Surrogate-model predictions

Formula & Method & Remark & Result \\
\hline
Nb$_3$S$_4$(10$\bar{1}$0) (P6$_3$/m)/ZrTe$_2$(0001) (P$\bar{3}$m1) stack & ML-estimated r²SCAN+rVV10 & - & work of separation per unit area 0.98 J m-2 \\
AuZn(110) (Pm$\bar{3}$m)/Y$_2$C(10$\bar{1}$4) (R$\bar{3}$m) stack & ML-estimated r²SCAN+rVV10 & - & work of separation per unit area 2.49 J m-2 \\
TiSe$_2$(0001) (P$\bar{3}$m1)/Sc$_3$InN(110) (Pm$\bar{3}$m) stack & ML-estimated r²SCAN+rVV10 & - & work of separation per unit area 2 J m-2 \\
P63/mmc Ti2GaC(0001) on P63/mmc Lu(0001) & ML-estimated r²SCAN+rVV10 & - & work of separation per unit area 3.36 J m-2 \\
MgAg(100) (Pm$\bar{3}$m)/Co(0001) (P6$_3$/mmc) stack & ML-estimated r²SCAN+rVV10 & - & work of separation per unit area 2.67 J m-2 \\
P-3m1 PtSe2(0001) on P63/mmc Pt2Si3(0001) & ML-estimated r²SCAN+rVV10 & - & work of separation per unit area 1.31 J m-2 \\
V$_3$Ge(100) (Pm$\bar{3}$n)/Ti$_3$B$_4$(001) (Immm) stack & ML-estimated r²SCAN+rVV10 & - & work of separation per unit area 3.48 J m-2 \\
interface between TiAl(101) and WSi$_2$(001) (molybdenum disilicide structure) & ML-estimated r²SCAN+rVV10 & this method has passed no lab check, and failed one on pairs that react & interface separation energy 3.61 J m-2 \\